# Neural-network predictions (not first-principles results)

## Na3AgO2 (Ibam), N on O's site, in the growth that favours it most
ML-r2SCAN with HSE06 band edges results
remark: further charges may be stable
formation energy with Fermi level at valence band top (charge 0): 3.92 eV

## RhCuAg<sub>2</sub>O<sub>4</sub> (P2/m)
ML-r2SCAN+U results
states at the Fermi level: 0.300 per eV per atom

## GaHfIr<sub>14</sub> (C2/m)
ML-r2SCAN meta-GGA results
resistivity times mean free path along worst axis: 15.2 ×10⁻¹⁶ Ω m²

## Sn<sub>3</sub>P<sub>4</sub> (P-43m)
ML-r2SCAN+rVV10 and r2SCAN results
largest thickness coupling k2: 0.23 %

## rhombohedral CuInO<sub>2</sub>(01-12)/cubic C(110) stack
ML-r2SCAN+rVV10 results
shortest distance across: 1.42 Å

## SnLaCa (I4/mmm)
ML-r2SCAN meta-GGA results
predicted band gap with spin-orbit coupling: 0.00 eV

## CaHo2MgZn4 (R-3m)
ML-r2SCAN meta-GGA results
elastic constant (C44): 28.9 GPa

## BaSnS<sub>2</sub>O<sub>8</sub> (Pmna), calculated at 300 K
ML-r2SCAN+U results
lattice thermal conductivity (c): 0.71 W/(m K)

## Ho2SnS (I41/amd, #141)
ML-r2SCAN meta-GGA results
interband ε2 (3 eV): 10.0

## Fe<sub>12</sub>Tm<sub>3</sub>Ra<sub>2</sub>BaO<sub>21</sub> (Cc)
ML-r2SCAN+U results
elastic constant (C33): 188 GPa

## Nb5GaAs2 (I4/mcm)
ML-r2SCAN meta-GGA results
rms Fermi velocity: 4.25 ×10⁵ m/s

## ULiO<sub>3</sub> (Pnma)
ML-r2SCAN meta-GGA results
lead of parallel spins over the best other order: -6 meV per magnetic atom

## Zn<sub>8</sub>Rh<sub>2</sub>Ni (Immm)
ML-r2SCAN meta-GGA results
volume: 13.6 Å³/atom

## MgGa2Al4SiN8 (Pm)
ML-r2SCAN+rVV10 results
gap slope with pressure: 44 meV/GPa

## Ti<sub>15</sub>HfS<sub>32</sub> (R-3m)
ML-r2SCAN meta-GGA results
ionic permittivity: 94

## ZrTi<sub>3</sub>C (C2/m)
ML-r2SCAN meta-GGA results
interband ε2 (2 eV): 18.8

## Ga<sub>3</sub>W<sub>4</sub>Ca<sub>2</sub>C (P-4m2)
ML-r2SCAN meta-GGA results
highest plasma frequency: 3.85 eV

## W<sub>4</sub>VCr<sub>5</sub> (P4/mmm)
ML-r2SCAN meta-GGA results
colour CIELAB (L*): 80.8

## Li<sub>2</sub>NpNa<sub>2</sub>Se<sub>4</sub> (C2/m)
ML-r2SCAN+rVV10 results
electron density of states mass: 10.7 m_e

## Sr<sub>3</sub>PdSc<sub>3</sub>Ge<sub>2</sub> (P-62m)
ML-r2SCAN meta-GGA results
interband ε2 (5 eV): 6.17

## SnNa<sub>2</sub>GeTe<sub>4</sub> (C2)
ML-r2SCAN+rVV10 results
volume: 31.9 Å³/atom

## iridium ditelluride (C2/m)
ML-r2SCAN+rVV10 results
zero point energy: 25.5 meV/atom

## Pt<sub>2</sub>Sn<sub>2</sub>GeSi (P4mm)
ML-r2SCAN meta-GGA results
sunlight absorbed by an opaque piece: 37.1 %

## WSr<sub>2</sub>N<sub>3</sub> (P-1)
ML-r2SCAN meta-GGA results
vibrational free energy (600 K): -92 meV/atom